According to ML-r²SCAN, an Yb/AlAs(001) stack has an interfacial energy σ of -1.69 J m⁻².
At the ML-r²SCAN level, a VPd2/GaP(100) stack shows an interfacial energy σ of 0.26 J m⁻².
According to ML-r²SCAN, a NiAl/AlN(000-1) stack has an interfacial energy σ of 2.14 J m⁻².
At the ML-r²SCAN level, a W/β-Ga2O3(-201) stack shows an interfacial energy σ of 0.76 J m⁻².